Machine-learning estimates, not calculations

* zinc-blende CdTe (space group F-43m), C on Te's site next to Si on Cd's site: ML-predicted HSE06 binding energy of the pair in charge state 0 1.49 eV
* silicon, nearest-neighbor pair of a Cu atom at an interstitial site and S replacing a Si atom: ML-predicted HSE06 (remark: shallow levels aren't counted) +1/0 charge-state transition energy above the VBM 0.83 eV
* α-Al2O3, Sn_Al-O_i complex: ML-estimated HSE06 binding energy of the pair in charge state +1 -0.01 eV
* α-quartz SiO2 (space group P3221), Zn_Si substitution beside Mg in place of one Si atom: estimated HSE06 binding energy (positive if they attract) (Mg_Si(0) + Zn_Si(0) → Mg_Si–Zn_Si(0)) 2.96 eV
* wurtzite AlN, complex of Ag on the Al site and an extra, interstitial Cr atom: ML-predicted HSE06 binding energy for E_F pinned at the conduction band's bottom 0.47 eV
* Hf0.5Zr0.5O2 in hafnia's polar orthorhombic form, with Hf and Zr in alternate (001) planes, Ga_Zr-Lu_Hf pair: ML-predicted HSE06 E_B (neutral) 0.91 eV
* HfO2 (space group P21/c), S migration by the interstitial mechanism, monoclinic, charge 0: estimated r2SCAN long-range migration barrier 1.78 eV
* 4H-SiC, complex of a carbon atom occupying a silicon site and lutetium at a carbon site: estimated HSE06 binding energy associated with C_Si(0) + Lu_C(+2) → C_Si–Lu_C(+2) 2.59 eV
* cubic yttria (space group Ia-3, no. 206), complex of vanadium in an interstitial position and potassium substituting for yttrium: ML-estimated HSE06 binding energy (positive if they attract) (K_Y(-2) + vanadium_i(+1) → K_Y–vanadium_i(-1)) 0.95 eV
* InGaZnO4 (space group P2/m), one Mg atom in place of a host In atom and Al occupying one Ga site side by side, an ordered alloy: ML-estimated HSE06 energy released by the reaction Al_Ga(0) + Mg_In(0) → Al_Ga–Mg_In(0) -0.01 eV
* wurtzite GaN, substitutional Sn on the Ga sublattice beside Ba in place of one Ga atom: ML-estimated HSE06 binding energy (positive if they attract) (Fermi level at the valence band's top) -0.24 eV
* β-Ga2O3, C_O-Sc_Ga complex: estimated HSE06 (remark: shallow levels aren't counted) depth of the +2/+1 level below the CBM 1.68 eV